Crystal	Symmetry	Method	Shear modulus [GPa]
Na3Al2As3	Cmcm, No. 63	ML-DFT-r2SCAN	19.3